Output of a DFT surrogate:

Formula; Symmetry; Functional; Result
rhombohedral Tl10Si20Ni2Pt3; R-3m; ML-r2SCAN; ε_2 at 3 eV excluding the intraband (Drude) term 20.7
monoclinic La2MgFe3Sb4; P2; ML-r2SCAN; ε_2 at 2 eV excluding the intraband (Drude) term 15.9
tetragonal Y2ZnPt4Al3; P-4m2; ML-r2SCAN; imaginary permittivity ε″ at 633 nm 12.9
orthorhombic CaZn4Ga2CuRh2Au; Pmmn; ML-r2SCAN; ε_2 at 5 eV excluding the intraband (Drude) term 6.29
P42/mnm MgTa2O6(101) on P41212 SiO2(001); -; ML-r2SCAN+rVV10; potential step due to the interface dipole -2.50 eV
orthorhombic FrRbSn2Te2; Cmcm; ML-r2SCAN+rVV10 shifted to the HSE06 gap; predicted E_onset − E_g 0.184 eV
orthorhombic ordered AlAs0.75Sb0.25; Pmm2; ML-r2SCAN+rVV10 shifted to the HSE06 gap; refractive index extrapolated to infinite wavelength 2.96
tetragonal Cr2Mn2Fe2GeMg; P-4m2; ML-r2SCAN; energy width ΔE of the hyperbolic window 0.000 eV